AlAs0.625Sb0.375/GaSb on ZnSe(110) was studied in ML-HSE06 with spin–orbit coupling (remark: this method failed a lab check), where its CBO (GaSb relative to AlAs0.625Sb0.375) equals 0.16 eV. Within ML-HSE06 with spin–orbit coupling, Al0.8125Ga0.1875As0.125Sb0.875/In0.5Al0.5As0.75Sb0.25 on Al0.5625Ga0.4375Sb(001) (remark: this method failed a lab check) is found to have a CBO (In0.5Al0.5As0.75Sb0.25 relative to Al0.8125Ga0.1875As0.125Sb0.875) of -0.70 eV. Within ML-HSE06 with spin–orbit coupling, In0.5Al0.5As/Hg0.3125Zn0.25Cd0.4375S on GaSb(110) (remark: this method failed a lab check) is found to have a CBO (Hg0.3125Zn0.25Cd0.4375S relative to In0.5Al0.5As) of -0.50 eV. Within ML-HSE06 with spin–orbit coupling, the Ge0.34375Si0.65625/Sn0.125Ge0.875 interface (substrate: Si0.5Ge0.5(001)) (remark: this method failed a lab check) is found to have a CBO (Ge0.875Sn0.125 relative to Si0.65625Ge0.34375) of 0.26 eV. Within ML-HSE06 with spin–orbit coupling, In0.3125Ga0.6875As/Si0.125Ge0.75Sn0.125 on InP(110) (remark: this method failed a lab check) is found to have a CBO (Si0.125Ge0.75Sn0.125 relative to In0.3125Ga0.6875As) of 0.10 eV. Within ML-HSE06 with spin–orbit coupling, the Ga0.75Al0.25P/GaAs interface (substrate: GaP0.875Sb0.125(001)) (remark: this method failed a lab check) is found to have a CBO (GaAs relative to Al0.25Ga0.75P) of 0.09 eV. the GaSb/Al0.3125In0.6875P interface (substrate: Zn0.375Cd0.625Se(001)) was studied in ML-HSE06 with spin–orbit coupling (remark: this method failed a lab check), where its CBO (In0.6875Al0.3125P relative to GaSb) equals -0.17 eV. Within ML-HSE06 with spin–orbit coupling, the Al0.9375In0.0625P/Ga0.8125In0.1875As interface (substrate: GaP(001)) (remark: this method failed a lab check) is found to have a CBO (In0.1875Ga0.8125As relative to In0.0625Al0.9375P) of 0.27 eV. Within ML-HSE06 with spin–orbit coupling, the Al0.125Ga0.875P0.625Sb0.375/Al0.8125In0.1875As interface (substrate: GaAs(001)) (remark: this method failed a lab check) is found to have a CBO (In0.1875Al0.8125As relative to Al0.125Ga0.875P0.625Sb0.375) of -0.19 eV. MgS0.5Se0.4375Te0.0625/AlAs0.3125P0.6875 on AlSb(001) was studied in ML-HSE06 with spin–orbit coupling (remark: this method failed a lab check), where its CBO (AlAs0.3125P0.6875 relative to MgS0.5Se0.4375Te0.0625) equals -0.70 eV. Within ML-HSE06 with spin–orbit coupling, the GaP0.4375As0.5625/MgS interface (substrate: GaAs0.9375Sb0.0625(001)) (remark: this method failed a lab check) is found to have a CBO (MgS relative to GaAs0.5625P0.4375) of 0.33 eV. In0.8125Ga0.1875As0.875Sb0.125/In0.125Al0.125Ga0.75Sb on GaSb(001) was studied in ML-HSE06 with spin–orbit coupling (remark: this method failed a lab check), where its CBO (In0.125Al0.125Ga0.75Sb relative to In0.8125Ga0.1875As0.875Sb0.125) equals 0.92 eV. the Ga0.3125Al0.6875Sb/Al0.9375In0.0625Sb interface (substrate: ZnTe(001)) was studied in ML-HSE06 with spin–orbit coupling (remark: this method failed a lab check), where its CBO (In0.0625Al0.9375Sb relative to Al0.6875Ga0.3125Sb) equals -0.05 eV. Within ML-HSE06 with spin–orbit coupling, the In0.125Al0.25Ga0.625As/Al0.9375Ga0.0625As0.3125Sb0.6875 interface (substrate: In0.75Ga0.25As0.9375Sb0.0625(001)) (remark: this method failed a lab check) is found to have a CBO (Al0.9375Ga0.0625As0.3125Sb0.6875 relative to In0.125Al0.25Ga0.625As) of 0.74 eV. Within ML-HSE06 with spin–orbit coupling, the Al0.8125In0.1875P/Hg0.0625Mg0.9375S0.8125Se0.1875 interface (substrate: GaAs(110)) (remark: this method failed a lab check) is found to have a CBO (Hg0.0625Mg0.9375S0.8125Se0.1875 relative to In0.1875Al0.8125P) of 0.03 eV. the In0.125Al0.625Ga0.25As0.25Sb0.75/Hg0.25Zn0.75Se0.1875Te0.8125 interface (substrate: ZnTe(001)) was studied in ML-HSE06 with spin–orbit coupling (remark: this method failed a lab check), where its CBO (Hg0.25Zn0.75Se0.1875Te0.8125 relative to In0.125Al0.625Ga0.25As0.25Sb0.75) equals -0.44 eV. Within ML-HSE06 with spin–orbit coupling, In0.5Ga0.5As0.25P0.75/Al0.25Ga0.75As on GaAs(110) (remark: this method failed a lab check) is found to have a CBO (Al0.25Ga0.75As relative to In0.5Ga0.5As0.25P0.75) of 0.12 eV. ZnSe0.3125Te0.6875/In0.4375Ga0.5625As0.8125P0.125Sb0.0625 on InP(110) was studied in ML-HSE06 with spin–orbit coupling (remark: this method failed a lab check), where its CBO (In0.4375Ga0.5625As0.8125P0.125Sb0.0625 relative to ZnSe0.3125Te0.6875) equals -0.97 eV. the Ga0.875In0.125Sb/In0.3125Al0.375Ga0.3125As0.6875Sb0.3125 interface (substrate: AlAs0.5625Sb0.4375(001)) was studied in ML-HSE06 with spin–orbit coupling (remark: this method failed a lab check), where its CBO (In0.3125Al0.375Ga0.3125As0.6875Sb0.3125 relative to In0.125Ga0.875Sb) equals -0.23 eV. Within ML-HSE06 with spin–orbit coupling, the Ga0.125In0.875As/In0.6875Al0.3125As0.1875Sb0.8125 interface (substrate: GaSb(001)) (remark: this method failed a lab check) is found to have a CBO (In0.6875Al0.3125As0.1875Sb0.8125 relative to In0.875Ga0.125As) of 0.90 eV. Within ML-HSE06 with spin–orbit coupling, the Al0.8125In0.1875Sb/InSb0.1875As0.8125 interface (substrate: InP(001)) (remark: this method failed a lab check) is found to have a CBO (InAs0.8125Sb0.1875 relative to In0.1875Al0.8125Sb) of -0.97 eV. Within ML-HSE06 with spin–orbit coupling, the InAs/GaSb0.6875As0.3125 interface (substrate: GaAs(001)) (remark: this method failed a lab check) is found to have a CBO (GaAs0.3125Sb0.6875 relative to InAs) of 0.79 eV. Within ML-HSE06 with spin–orbit coupling, the MgS/In0.1875Al0.0625Ga0.75As interface (substrate: Al0.9375Ga0.0625As(001)) (remark: this method failed a lab check) is found to have a CBO (In0.1875Al0.0625Ga0.75As relative to MgS) of -0.68 eV. the Mg0.4375Hg0.5625Se/Mg0.1875Cd0.8125Se interface (substrate: In0.125Al0.875Sb(001)) was studied in ML-HSE06 with spin–orbit coupling (remark: this method failed a lab check), where its CBO (Cd0.8125Mg0.1875Se relative to Hg0.5625Mg0.4375Se) equals 0.44 eV.